Machine-learning estimates, not calculations

According to surrogate r2SCAN+rVV10, TbMg(100)/Ta2N(0001) has a work of separation of 3.67 J/m². According to surrogate r2SCAN+rVV10, P-3m1 SrMg2Bi2(0001) on P63/mmc Na3Sb(0001) has a work of separation of 0.68 J/m². At the surrogate r2SCAN+rVV10 level, AuSn4(001)/In(101) shows a work of separation of 0.97 J/m². According to surrogate r2SCAN+rVV10, TaNi3(001)/ScVO4(110) (remark: this method failed a lab check: work of separation) has a work of separation of 1.5 J/m². At the surrogate r2SCAN+rVV10 level, Fm-3m Ni(111) on Imma Zn2SnO4(001) [spinel (100)] (remark: this method failed a lab check: work of separation) shows a work of separation of 1.81 J/m². At the surrogate r2SCAN+rVV10 level, the BeAl2O4(101)–Ir(001) interface (remark: this method failed a lab check: a work of adhesion's change between two substrates) shows a work of separation of 1.59 J/m². According to surrogate r2SCAN+rVV10, Pnna BiTaO4(010) on Cmc21 Ge2ON2(110) has a work of separation of 1.85 J/m². At the surrogate r2SCAN+rVV10 level, BaMoO3(111)/MoN(11-20) shows a work of separation of 3.91 J/m². According to surrogate r2SCAN+rVV10, I41/amd Mo2N(001) on I4/mcm CoSn2(101) has a work of separation of 2.28 J/m². At the surrogate r2SCAN+rVV10 level, SrGa4(101)/bcc W(100) shows a work of separation of 3.82 J/m². At the surrogate r2SCAN+rVV10 level, Au(100)/SiO2(101) (I-42d) (remark: this method failed a lab check: work of separation) shows a work of separation of 1.73 J/m². According to surrogate r2SCAN+rVV10, Pnma IrSi(011) on P-6m2 ZrTe(10-11) has a work of separation of 2.85 J/m². At the surrogate r2SCAN+rVV10 level, Nb3Sn(110)/Zr2Se(100) shows a work of separation of 2.64 J/m². At the surrogate r2SCAN+rVV10 level, P4/mbm Nb3Si2(110) on P63/mmc Sm(0001) shows a work of separation of 3.4 J/m². According to surrogate r2SCAN+rVV10, hexagonal C(0001)/K2PtCl4(111) (remark: this method failed a lab check: work of separation) has a work of separation of 0.18 J/m². According to surrogate r2SCAN+rVV10, the rutile-structured GeO2(110)–Be(0001) interface (remark: this method failed a lab check: a work of adhesion's change between two substrates) has a work of separation of 1.19 J/m².